Machine-learning estimates, not calculations

P4/mmm PdHg(101) on P4/nmm LaCuOS(101)
functional: ML-r2SCAN+rVV10
remark: this method failed a lab check: work of separation
ideal work of separation: 0.92 J/m²

I4/mcm Zr2Ni(110) on P6/mmm LaZn5(0001)
functional: ML-r2SCAN+rVV10
ideal work of separation: 3.63 J/m²

Ni₂Ge(001) deposited on Sr₂NBr(0001)
functional: ML-r2SCAN+rVV10
remark: this method failed a lab check: work of separation
ideal work of separation: 0.76 J/m²

ThN(100) deposited on TiSi₂(021) (Cmcm)
functional: ML-r2SCAN+rVV10
ideal work of separation: 2.31 J/m²

Pt₅Se₄(001) deposited on Nb₂GaC(10-10)
functional: ML-r2SCAN+rVV10
ideal work of separation: 1.68 J/m²

KErS₂(0001) deposited on BAs(111)B
functional: ML-r2SCAN+rVV10
ideal work of separation: 0.41 J/m²

V₃Si(110) deposited on NbAu₂(10-10)
functional: ML-r2SCAN+rVV10
ideal work of separation: 4.99 J/m²

MnSb(10-10) deposited on InGaN₂(100) [wurtzite (11-20)]
functional: ML-r2SCAN+rVV10
remark: this method failed a lab check: work of separation
ideal work of separation: 1.49 J/m²

Rh(111) deposited on ZrTe₃(001)
functional: ML-r2SCAN+rVV10
ideal work of separation: 1.83 J/m²

LaSe(100) deposited on Pm(0001)
functional: ML-r2SCAN+rVV10
ideal work of separation: 1.4 J/m²

Pr₂O₂Se(0001) deposited on BaTe(100)
functional: ML-r2SCAN+rVV10
ideal work of separation: 0.54 J/m²

Im-3m Li(110) on Fm-3m DyH2(111)
functional: ML-r2SCAN+rVV10
ideal work of separation: 0.97 J/m²

Zr(0001) deposited on ScGe(001)
functional: ML-r2SCAN+rVV10
ideal work of separation: 2.73 J/m²

CoPt(001) deposited on Mg(0001)
functional: ML-r2SCAN+rVV10
ideal work of separation: 3.49 J/m²

BaMoO₃(111) deposited on TlBr(110)
functional: ML-r2SCAN+rVV10
remark: this method failed a lab check: work of separation
ideal work of separation: 1.17 J/m²

F-43m AlSb(100) on Fm-3m RbH(110)
functional: ML-r2SCAN+rVV10
ideal work of separation: 1.12 J/m²

IrSi(101) deposited on YbPd(111)
functional: ML-r2SCAN+rVV10
ideal work of separation: 3.19 J/m²

HoMg(100) deposited on TaRu(110)
functional: ML-r2SCAN+rVV10
ideal work of separation: 3.28 J/m²

WSi₂(110) deposited on In(101)
functional: ML-r2SCAN+rVV10
ideal work of separation: 1.8 J/m²

Ti₃AlN(100) deposited on Nb₃B₂(100)
functional: ML-r2SCAN+rVV10
ideal work of separation: 3.79 J/m²

Re(0001) on TaN(10−11) (ε-TaN structure)
functional: ML-r2SCAN+rVV10
remark: this method has passed no lab check, and failed one on pairs that react
ideal work of separation: 3.81 J/m²

interface between Mg(0001) and Y₂SiO₅(001) (X2 oxyorthosilicate type)
functional: ML-r2SCAN+rVV10
remark: this method failed a lab check: a work of adhesion's change between two substrates
ideal work of separation: 0.8 J/m²

interface between Au(001) and SiO₂(001) (α-cristobalite structure)
functional: ML-r2SCAN+rVV10
remark: this method failed a lab check: a work of adhesion's change between two substrates
ideal work of separation: 1.21 J/m²

TbNiSb(110) deposited on Si₃Ge(112) [diamond structure (110)]
functional: ML-r2SCAN+rVV10
ideal work of separation: 2.1 J/m²

NiB(010) deposited on Ge(111)
functional: ML-r2SCAN+rVV10
remark: this method failed a lab check: work of separation
ideal work of separation: 1.98 J/m²

TbMg(110) deposited on CoSi(110)
functional: ML-r2SCAN+rVV10
ideal work of separation: 2.88 J/m²

Pt₃Si(10-1) deposited on rhombohedral BaTiO₃(11-20)
functional: ML-r2SCAN+rVV10
remark: this method failed a lab check: work of separation
ideal work of separation: 1.42 J/m²

interface between RuAl(110) and CaZrO₃(001) (orthorhombic perovskite type)
functional: ML-r2SCAN+rVV10
remark: this method failed a lab check: a work of adhesion's change between two substrates
ideal work of separation: 1.49 J/m²

As(0001) deposited on WSi₂(110)
functional: ML-r2SCAN+rVV10
ideal work of separation: 1.42 J/m²

Pd₁₃Te₃(111) deposited on TaN(10-10) (P-6m2)
functional: ML-r2SCAN+rVV10
ideal work of separation: 1.76 J/m²

Ta₃Al₂C(100) deposited on In(001)
functional: ML-r2SCAN+rVV10
ideal work of separation: 2.49 J/m²

interface between Ce(111) and Li₂O(111) (antifluorite type)
functional: ML-r2SCAN+rVV10
remark: this method failed a lab check: a work of adhesion's change between two substrates
ideal work of separation: 0.68 J/m²